Crystal; Symmetry; Functional; Remark; Result
Ag5F2NbS4; #38; ML-HSE06; -; estimated band gap Eg 1.62 eV
AlP1−xSbx (x = 0.3125)/InxAl1−xAs (x = 0.5625) heterostructure, strained to AlAs0.6875Sb0.3125 (110); -; ML-HSE06+SOC; this method failed a lab check; band offset CBM(second layer) − CBM(first layer) -0.04 eV
Ca3Ti on amorphous ZrO2; -; ML-r2SCAN; a learned potential made the glass; ideal work of separation with unrelaxed surfaces 3.68 J m-2
Sr2PdIn intermetallic; #11; ML-r2SCAN; -; plasma energy ħω_p (r2SCAN) 3.22 eV